Estimates for ideal, clean interfaces

Pm-3m ZrRu(111)/Pnma Ni2Ge(100) junction; surrogate r²SCAN+rVV10; work of separation 4 J m⁻²
I4/mmm VNi3(001)/Ibam Ba2ZnSb2(010) junction; surrogate r²SCAN+rVV10 (remark: this method failed a lab check: work of separation); work of separation 1.7 J m⁻²